Neural-network predictions (not calculations).

ML-r²SCAN run on CaZrZn8InAg3 in P4mm finished: 11 component of the elastic stiffness tensor in Voigt notation = 124 GPa
ML-r²SCAN run on Sc3Fe4Al in P4/mmm, #123 finished: 11 component of the elastic stiffness tensor in Voigt notation = 138 GPa
ML-r²SCAN run on CaMg2MnAs4Au4 in P-6m2 finished: 11 component of the elastic stiffness tensor in Voigt notation = 140 GPa
ML-r²SCAN run on CaCoIrAs2 in I-4m2, #119 finished: 11 component of the elastic stiffness tensor in Voigt notation = 173 GPa
ML-r²SCAN run on MnCoAlSn in F-43m, #216 finished: 11 component of the elastic stiffness tensor in Voigt notation = 149 GPa
ML-r²SCAN run on Ba2DyNi3O7 in Pmmm, #47 finished: 11 component of the elastic stiffness tensor in Voigt notation = 256 GPa
ML-r²SCAN run on Sm6As3SiSe2 in C2/m finished: 11 component of the elastic stiffness tensor in Voigt notation = 154 GPa
ML-r²SCAN run on Na2B6H6 in Fm-3m finished: 11 component of the elastic stiffness tensor in Voigt notation = 37 GPa
ML-r2SCAN+U run on BaSrGaO4 in P21/m, #11 finished: 11 component of the elastic stiffness tensor in Voigt notation = 94 GPa
ML-r²SCAN run on LaScGeAu in P4/mmm, #123 finished: 11 component of the elastic stiffness tensor in Voigt notation = 123 GPa
ML-r²SCAN run on ScV3Ga3SbC in Cmcm, #63 finished: 11 component of the elastic stiffness tensor in Voigt notation = 231 GPa
ML-r²SCAN run on HfPd6Sn in Fm-3m, #225 finished: 11 component of the elastic stiffness tensor in Voigt notation = 253 GPa